formula, space group, system, functional, remark, result
Al0.125Ga0.875Sb/In0.0625Al0.25Ga0.6875Sb on GaP0.125Sb0.875(110), -, -, ML-HSE06+SOC, this method failed a lab check, conduction band offset ΔEc (positive if lower in the first layer) 0.05 eV
Mg5InGa5Ni3Os, C2, (001) surface, ML-DFT (r2SCAN), -, adsorption energy E_ads of O at the r2SCAN level -0.95 eV
Tc2MnSi, Fm-3m, -, ML-DFT (PBEsol), -, electrical resistivity at 300 K 40.3 uOhm cm
(021)-oriented La2PdSn3 surface, Cm, -, ML-DFT (r2SCAN), -, E_vac − EF 3.35 eV
YSeF, P-6m2, -, ML-DFT (r2SCAN), -, modulus of elasticity in shear 47.0 GPa
melt-quenched amorphous Se64Mg25Sn11, -, -, ML-r²SCAN+rVV10, a learned potential made the glass, ΔEf -0.72 eV per atom
TlTiSnCl6, C2/c, -, ML-r²SCAN+U+rVV10 and HSE06, -, optical dielectric constant 3.77
K2Ba2O3, C2/m, F interstitial defect (F_i), "an ML model of the study of a defect (r²SCAN, against HSE06's band edges, with one trapped carrier's self-interaction removed)", further charges may be stable, ΔHf of the defect at EF = E_VBM + Eg/2 in its most favorable growth limit 0.21 eV
TaY on amorphous HfO2 with 2 O/nm² between them, -, -, ML-DFT (r2SCAN), a learned potential made the glass, ideal work of separation with unrelaxed surfaces 3.70 J/m2
Ba3CaTi2O9, Pc, at 300 K, ML-DFT (r2SCAN), -, lattice thermal conductivity κ_pure of isotopically pure material 1.61 W/mK
TaN(11-20) (P-62m)/β-Zr2N2S(0001) junction, -, -, ML-r²SCAN+rVV10, this method failed a lab check, work of separation 1.37 J/m2
Fr2PtSe2, Cmcm, -, ML-r²SCAN+rVV10, -, predicted band-gap energy 1.07 eV
CrSi8As7S8, P1, -, ML-r²SCAN+rVV10, -, E_form -0.29 eV per atom
melt-quenched amorphous AlO0.83N0.45, -, -, ML-DFT (r2SCAN), a learned potential made the glass, formation energy E_f -2.37 eV per atom
La3CeO4Cl4, Pmm2, -, ML-DFT (r2SCAN), -, CBM effective mass 2.22 m_e
LiTlF4, P6_3mc, -, ML-hybrid DFT (HSE06), -, predicted band-gap energy 4.40 eV